Ni1 P1 Ru1 (#62)
functional: ML-DFT (r2SCAN)
rms Fermi velocity: 3.07 ×10⁵ m/s

Al1 Ir4 Ta3 (#123)
functional: ML-DFT (r2SCAN)
rms Fermi velocity: 6.54 ×10⁵ m/s

Sr6Ag5Al (Cmmm)
functional: ML-DFT (r2SCAN)
rms Fermi velocity: 4.53 ×10⁵ m/s

YRhMg2 (Cmcm)
functional: ML-DFT (r2SCAN)
rms Fermi velocity: 4.75 ×10⁵ m/s